Estimates, from a fitted model

# ML-estimated lattice constant c [Å]; ML-estimated highest phonon frequency [cm-1]; ML-estimated thermal conductivity [W/mK]; ML-estimated bulk modulus [GPa]
trigonal Pd₃Bi₄Mn₂ (P31m, No. 157) 5.29 180 8.7 69
rhombohedral Ag₄CaP₂ (R-3m, No. 166) 18.54 280 15.4 71
hexagonal Er₂OSn (P6₃/mmc, No. 194) 13.85 380 12.2 90
tetragonal K₅P₄AsO₁₂ (P4₂/m, No. 84) 8.16 1200 1.34 30
Pr0.8Nd0.2Sc0.95Ga (I4/mmm) 12.07 230 3.46 58
rhombohedral Ba₂Cd(LaO₂)₆ (R-3, No. 148) 16.69 590 1.28 100
rhombohedral Rb₂PbMo₂O₈ (R-3m, No. 166) 16.91 900 1.07 35
CeCrSn (P4/nmm) 7.60 230 3.18 59
Y0.6Lu0.4PbO3 (P63cm) 13.93 630 2.47 120
hexagonal BaScC₄N₇ (P6₃mc, No. 186) 10.83 2200 3.20 65
EuCoSF (P4/nmm) 9.44 340 2.78 73
hexagonal Ir₀.₇₄Ti₀.₂₆ (P6/mmm, No. 191) 4.971 220 42.4 300
tetragonal Ti₂RuO₆ (P4₂nm, No. 102) 5.58 780 5.5 220
hexagonal Ce₅SnGa₅ (P-6m2, No. 187) 6.03 200 1.84 61
hexagonal Dy₃GaFeO₇ (P6₃, No. 173) 7.22 710 2.27 160
hexagonal Zn₀.₅₉Cd₀.₄₁S (P6₃mc, No. 186) 10.54 340 5.3 69
tetragonal CaCu₁.₁₆Li₀.₆As₂ (I4/mmm, No. 139) 12.62 330 9.4 58
hexagonal Sn₂.₉₅₂Pt₀.₉₅₄Au₂.₀₃₄Cu₀.₀₆ (P6₃/mmc, No. 194) 9.11 180 33.8 100
hexagonal Eu₃Sn₄Au₈ (P6₃mc, No. 186) 8.07 170 15.3 76
Zr2Si0.56Sn0.44C (P63/mmc) 15.91 570 25.7 150
tetragonal NdFeNO (P4/nmm, No. 129) 7.78 660 5.5 130
rhombohedral Li₂Hf₀.₂Ge₀.₈TeO₆ (R3, No. 146) 12.73 800 3.22 100
tetragonal TlAlCl₆ (P4₁2₁2, No. 92) 13.12 470 0.84 9
tetragonal Ca₅P₄ (I4/m, No. 87) 8.80 350 2.63 54